| formula | symmetry | theory | conduction spin splitting coefficient α [eV Å] |
|---|---|---|---|
| BaLiAs | Pnma, orthorhombic | ML-r2SCAN with spin–orbit coupling | 0.000 |
| InAl7Sb8 | C2 | ML-r2SCAN with spin–orbit coupling | 0.159 |
| Si2H6N4P2 | C2/c | ML-r2SCAN with spin–orbit coupling | 0.000 |
| ReBr₂Cl₂ | C2/m, monoclinic | ML-r2SCAN with spin–orbit coupling | 0.000 |
| InErCdCl₆ | P312, trigonal | ML-r2SCAN with spin–orbit coupling | 0.152 |
| CuK₃TeS₉ | Cmce, orthorhombic | ML-r2SCAN with spin–orbit coupling | 0.000 |
| TaAgZn₂O₆ | I4/m, tetragonal | ML-r2SCAN with spin–orbit coupling | 0.000 |
| TlPaSBr4 | C2 | ML-r2SCAN with spin–orbit coupling | 0.129 |
| CaMg2S3 | Aea2 | ML-r2SCAN with spin–orbit coupling | 0.053 |
| ThPbNa₂Se₄ | P2/m, monoclinic | ML-r2SCAN with spin–orbit coupling | 0.000 |
| K₂Ge₃ | Fmmm, orthorhombic | ML-r2SCAN with spin–orbit coupling | 0.000 |
| TaRbCl₆ | P4₂/mcm, tetragonal | ML-r2SCAN with spin–orbit coupling | 0.000 |